Ru$_{4}$MnPd$_{2}$ (Pnma, no. 62), (100) slab
functional: ML-RPBE
NH$_{2}$ adsorption energy (RPBE): 0.0 eV